Task: estimate the ML-r²SCAN, without spin-orbit coupling, over all directions result for AlS (#123).
Answer: CBM effective mass 0.38 m₀

Q: What does ML-r²SCAN+rVV10 give for Si6H6O4 (#11)?
A: The CBM effective mass is 1.04 m₀.

Q: What does ML-r²SCAN+U give for Sr2LaFeO5 (#36)?
A: The CBM effective mass is 29 m₀.

Q: What does ML-r2SCAN meta-GGA give for ordered Cs0.5Na0.5ZnF3 (#15)?
A: The CBM effective mass is 0.54 m₀.

Q: What does ML-r²SCAN+rVV10 give for Y3Tl3HfSe8 (R-3m)?
A: The CBM effective mass is 0.71 m₀.

Task: estimate the ML-r²SCAN+rVV10 result for C14H18ClN3O4 (P-1).
Answer: CBM effective mass 8.6 m₀

Task: estimate the ML-r2SCAN meta-GGA result for ordered Zn2.5Cd0.5Cu2O4 (#4).
Answer: CBM effective mass 0.43 m₀

Q: What does ML-r²SCAN+rVV10 give for NaLi2LaBi2 (P21/c)?
A: The CBM effective mass is 0.57 m₀.